Surrogate-model predictions

Calculations on a FeNi3(111)/Si2N2O(100) stack with surrogate r²SCAN+rVV10 (remark: this method failed a lab check: work of separation) yield a work of separation of 2.27 J/m².